Properties predicted by machine learning for materials that may not exist (not first-principles results)

[ML-r2SCAN+U] LiGdMnO3 (C2/m), 300 K: κ_L (isotopically pure) = 3.7 W/m-K
[ML-HSE06] Sm(OLi)2Br (Pnma) (remark: 4f levels left out): estimated energy gap = 5.87 eV
[ML-r2SCAN+rVV10 with HSE06 band edges] Fd-3m YNi2(111) on P63/mmc MoTe2(0001) (remark: this method failed a lab check): E_c − E_F at the interface = 0.39 eV
[ML-r²SCAN] Sc3FePd12 (P4/mmm): plasma frequency = 3.72 eV